Machine-learning estimates, not calculations

Compound; Theory; Remark; Work of separation [J m⁻²]
LaTaO₄(001) covered by GaAs(110); surrogate r²SCAN+rVV10; -; 0.7
Fddd TiGe2(001) on P63/mmc Ti2GaC(0001); surrogate r²SCAN+rVV10; -; 4.1
CdZnTe₂(100) [zincblende (110)] covered by YIr₂(111); surrogate r²SCAN+rVV10; this method failed a lab check: work of separation; 1.8
Zr(101̄0) covered by Ni₂In₃(101̄0); surrogate r²SCAN+rVV10; -; 3.3
ZrTe₃(001) covered by YMg(100); surrogate r²SCAN+rVV10; -; 2.2
ScNi₂(111) covered by HfIr₃(111); surrogate r²SCAN+rVV10; -; 4.8
cubic HfO₂(111) covered by Sr₃As₄(010); surrogate r²SCAN+rVV10; -; 0.7
Au(001) in contact with molybdenum disilicide-structured WSi₂(110); surrogate r²SCAN+rVV10; this method has passed no lab check, and failed one on pairs that react; 2.7
P-3m1 PdTe2(0001) on R-3m Ti5Al2C3(0001); surrogate r²SCAN+rVV10; -; 3.1
YPd₃(111) covered by tetragonal MoO₂(101); surrogate r²SCAN+rVV10; -; 2.5
TiSi₂(021) (Cmcm) covered by Tc(101̄1); surrogate r²SCAN+rVV10; -; 4.5
Ag₂ZnSnS₄(001) covered by ZnIn₂Te₄(100); surrogate r²SCAN+rVV10; -; 0.3
WO₃(001) covered by RbI(100); surrogate r²SCAN+rVV10; -; 0.2
Fd-3m YPt2(111) on R-3c RhF3(01-12); surrogate r²SCAN+rVV10; this method failed a lab check: work of separation; 4
MgI₂(0001) covered by TaMoN(001); surrogate r²SCAN+rVV10; this method failed a lab check: work of separation; 0.4
Ni₃Sn₄(100) covered by MoSi₂(101); surrogate r²SCAN+rVV10; -; 2.9
Ac₂O₃(011̄1) covered by Sr(0001); surrogate r²SCAN+rVV10; this method failed a lab check: work of separation; 0.8
Fm-3m HoAs(100) on P6/mmm LaCu2(10-11); surrogate r²SCAN+rVV10; -; 1.6
MoO₃(100) covered by YRh₂(100); surrogate r²SCAN+rVV10; this method failed a lab check: work of separation; 3.1
P41212 Ti5Si4(001) on P-4m2 InGaSb2(100) [zincblende (110)]; surrogate r²SCAN+rVV10; this method failed a lab check: work of separation; 1.9
YGe(010) covered by YB₆(110); surrogate r²SCAN+rVV10; -; 2.5
LiGa(111) covered by YSb(100); surrogate r²SCAN+rVV10; -; 0.7
SbI₃(0001) covered by In₂Ge₂O₇(010); surrogate r²SCAN+rVV10; -; 0.4
Fm-3m Ar(111) on P-6c2 BaTiSi3O9(0001); surrogate r²SCAN+rVV10; -; 0.1